Estimated by a model fitted to DFT

Calculations on a single Mo atom replacing In in the first coordination shell of the Ag-on-In substitution in bixbyite In2O3 with surrogate HSE06 (remark: shallow levels aren't counted) yield a transition level below conduction band (+2/+1) of 2.14 eV. With ML-HSE06, we obtain for Ta at a site normally held by B and Be occupying one B site side by side in BN [F-43m] (remark: shallow levels aren't counted) an energy of the 0/-1 transition below the conduction band bottom of 0.98 eV. With ML-predicted HSE06, we obtain for a vacancy of Hf next to interstitial Ni in monoclinic HfO2 (remark: shallow levels aren't counted) a transition level below conduction band (-1/-2) of 3.72 eV. With surrogate HSE06, we obtain for the Mg_Be-Se_O pair in wurtzite BeO (remark: shallow levels aren't counted) an energy of the 0/-2 transition below the conduction band bottom of 1.25 eV. Calculations on interstitial C next to interstitial Co in diamond cubic Si with surrogate HSE06 (remark: shallow levels aren't counted) yield a E_C − ε(0/-1) of 0.27 eV. With estimated HSE06, we obtain for Cr at an interstitial site paired with Sr occupying one Hf site at nearest-neighbour distance in HfZrO4 [Pc] (an ordered alloy) (remark: shallow levels aren't counted) a E_C − ε(-1/-2) of 1.48 eV. With ML-HSE06, we obtain for an extra N atom between lattice sites in the first coordination shell of the C_Al substitutional defect in wurtzite AlN (remark: shallow levels aren't counted) a charge transition level (0/-2) below the conduction band minimum of 1.52 eV. Calculations on the In_La-V_Al complex in rhombohedral LaAlO3 with ML-HSE06 (remark: shallow levels aren't counted) yield a depth of the 0/-1 level below the CBM of 4.21 eV. With surrogate HSE06, we obtain for a vacancy of Ga next to interstitial N in wurtzite GaN (remark: shallow levels aren't counted) a ε(0/-1) measured down from the conduction band edge of 0.97 eV. Calculations on Ga on the Al site beside a Fe atom occupying an Al site in α-Al2O3 with ML-predicted HSE06 (remark: shallow levels aren't counted) yield a E_C − ε(+2/+1) of 7.6 eV. Calculations on the nearest-neighbour configuration of a vacancy on the N sublattice and O at an interstitial site in β-Si3N4 with ML-HSE06 (remark: shallow levels aren't counted) yield a depth of the +2/+1 level below the CBM of 5.6 eV. With ML-HSE06, we obtain for the 1NN complex of As on the O sublattice with the Mg_Ga substitutional defect in β-Ga2O3 [C2/m] (remark: shallow levels aren't counted) a -1/-2 thermodynamic level below the CBM of 0.93 eV.